Estimates for ideal, clean interfaces

compound; theory; remark; interfacial work of separation [J/m²]
hexagonal InGaO3 (0001) covered by hexagonal PdTe (10-10); surrogate r2SCAN+rVV10; this method failed a lab check: work of separation; 0.62
hexagonal Nb4AlC3 (0001) covered by cubic TiW (100) [bcc (100)]; surrogate r2SCAN+rVV10; -; 4.03
cubic SiC2N4 (110) covered by cubic Ge (110); surrogate r2SCAN+rVV10; -; 0.87
hexagonal BeO (0001)A covered by pyrite-type PdSb2 (111); surrogate r2SCAN+rVV10; this method failed a lab check: work of separation; 0.77
cubic YZn (110) covered by cubic LaTe (100); surrogate r2SCAN+rVV10; -; 1.25
tetragonal MoO2 (100) covered by rhombohedral Pd20Te7 (11-20); surrogate r2SCAN+rVV10; -; 0.89
P42/mnm IrO2(110) on Fm-3m MnS(100); surrogate r2SCAN+rVV10; this method failed a lab check: work of separation; 1.35
Fd-3m MgAl2O4(100) on Immm K2PtS2(001); surrogate r2SCAN+rVV10; -; 0.7
L12 Ni3Si (100) covered by tetragonal Ta2Se (001); surrogate r2SCAN+rVV10; -; 1.95
cubic ScF3 (100) covered by PuBr3-type DyCl3 (001); surrogate r2SCAN+rVV10; -; 0.48
hexagonal MoC (10-10) covered by fcc Cu (100); surrogate r2SCAN+rVV10; -; 3.61
Pm-3m Cu3Au(111) on P63/mmc ZrNi3(0001); surrogate r2SCAN+rVV10; -; 3.87
InSe (0001) (P63/mmc) covered by rhombohedral Sr2NI (11-20); surrogate r2SCAN+rVV10; -; 0.33
cubic Rb2O (110) covered by tetragonal Co2B (101); surrogate r2SCAN+rVV10; this method failed a lab check: work of separation; 1.23
tetragonal V5Si3 (100) covered by cubic Mo3Si (100); surrogate r2SCAN+rVV10; -; 5.34
tetragonal BaMoO4 (112) covered by hexagonal MgTe (11-20); surrogate r2SCAN+rVV10; -; 0.65
tetragonal Ta2B (101) covered by TaN (10-10) (P-62m); surrogate r2SCAN+rVV10; -; 5.27
Pm-3m VRh3(100) on P63mc MgTe(11-20); surrogate r2SCAN+rVV10; this method failed a lab check: work of separation; 2.06
I4/mcm Mo5Si3(100) on Fm-3m K2Te(110); surrogate r2SCAN+rVV10; this method failed a lab check: work of separation; 0.94
I4/mmm HfH2(112) on Cmc21 K2Se3(110); surrogate r2SCAN+rVV10; this method failed a lab check: work of separation; 1.37
cubic PbS (100) covered by tetragonal Nb5Se4 (110); surrogate r2SCAN+rVV10; this method failed a lab check: work of separation; 0.63
Pm-3m TmAu(110) on Fddd RuGa2(111); surrogate r2SCAN+rVV10; this method failed a lab check: work of separation; 2.57
Fm-3m ZrO2(110) on Pnma Cs2S(100); surrogate r2SCAN+rVV10; -; 0.58
cubic BaS (100) covered by hexagonal BaAg5 (10-10); surrogate r2SCAN+rVV10; this method failed a lab check: work of separation; 0.66
tetragonal Hf3Si2 (100) covered by WC-type ZrTe (10-11); surrogate r2SCAN+rVV10; -; 2.75
Ba (110)–TiSi (001) interface; surrogate r2SCAN+rVV10; this method has passed no lab check, and failed one on pairs that react; 1.55
tetragonal AlGaAs2 (001) [zincblende (100)] covered by rocksaline MgMoN2 (10-12); surrogate r2SCAN+rVV10; -; 1.2
pyrite-type PdSb2 (100) covered by α-V3S (100); surrogate r2SCAN+rVV10; -; 2.26
Fd-3m C(111) on Immm CsS(010); surrogate r2SCAN+rVV10; -; 1
tetragonal MgH2 (100) covered by A-type Nd2O3 (01-11); surrogate r2SCAN+rVV10; -; 1.01
rock-salt LiI (110) covered by cubic LaPd3 (111); surrogate r2SCAN+rVV10; this method failed a lab check: work of separation; 0.76
I4/mmm NbPd3(001) on P213 FeSi(100); surrogate r2SCAN+rVV10; this method failed a lab check: work of separation; 4.62